ScPdPt (space group Cm) | ML-r²SCAN | rms Fermi velocity 5.47 ×10⁵ m/s
Cs3BiBr6 (space group P4_2/m) | ML-HSE06 | predicted least direct gap with spin-orbit coupling 3.33 eV
LiNp6Br19 (space group Pmma) | ML-r2SCAN+rVV10 | hole mass (along c) 21.7 m_e
CaPt3AuB (space group P6/mmm) | ML-r²SCAN | elastic constant (C13) 105 GPa
Rb2MnP2O7 (space group P21/c) | ML-r2SCAN+U | gap slope with pressure 27 meV/GPa
AlPtTi2 (space group P-3m1) | ML-r²SCAN | interband ε2 (1 eV) 35.1
Ni2Sb2Se5 (space group I4/mmm) | ML-r2SCAN+rVV10 | least unscreened plasma energy over polarisations 1.38 eV
Y3ScSi2C (space group Immm) | ML-r²SCAN | states at Fermi level 0.080 per eV per atom
Ir8Zn (space group I4/mmm) | ML-r²SCAN | interband ε2 (1 eV) 87
Y2Mg2W (space group I4/mmm) | ML-r²SCAN | longitudinal sound speed 4.18 km/s
La2InAlO6 (space group C2/m) | ML-r2SCAN + SOC | valence spin splitting coefficient α 0.0000 eV Å
SrYAgTe3 (space group P2_1/m) | ML-r2SCAN+rVV10 | predicted gap slope with log volume 2.13 eV
PrAsS4 (space group P-1) | ML-r2SCAN+rVV10 | highest longitudinal phonon frequency at gamma 465 cm-1
NaBaAlWO6 (space group P6_3mc) | ML-r²SCAN | predicted gap slope with log volume -0.36 eV
YPdPt (space group C2/m) | ML-r²SCAN | absorption of a small sphere in water (700 to 1350 nm) 5.52 μm²/μm³
Ba6MgCo5 (space group Cmmm) | ML-r²SCAN | resistivity times mean free path along worst axis 84 ×10⁻¹⁶ Ω m²